Estimates, from a fitted model

For each compound: ML-estimated C44 [GPa]; ML-estimated heat of formation [eV/atom]; ML-estimated bulk modulus K [gigapascals]; ML-estimated indentation hardness [GPa]; ML-estimated modulus of rigidity [GPa]
Nb0.04Ti0.96S2 = 16.4 -1.44 45.5 1.65 28
Fe0.3Pt0.7 = 109 -0.21 246 2.66 90
CaNi5 = 69 -0.14 131 3.81 63
LuC0.83Al1.17 = 79 -0.59 116 6.4 79
Ba2MnGe2S6Se = 16.3 -1.31 41.0 2.13 18
Tl3SbSe3 = 8.5 -0.35 19.2 0.58 6.4
NaZrBrCl4 = 6.7 -2.00 12.5 0.93 6.9
Cs0.94Rb0.06Br = 7.9 -2.10 15.7 0.171 8